Machine-learning estimates, not calculations

{"formula": "zinc-blende InP", "sg": "F-43m", "case": "As on In's site next to As on In's site", "xc": "ML-HSE06", "remark": "shallow levels aren't counted", "ε(2+/1+) − Ev [eV]": 0.89}
{"formula": "C", "sg": "Fd-3m", "case": "Si(C)-B(C)", "xc": "surrogate HSE06", "remark": "shallow levels aren't counted", "ε(1+/0) − Ev [eV]": 0.29}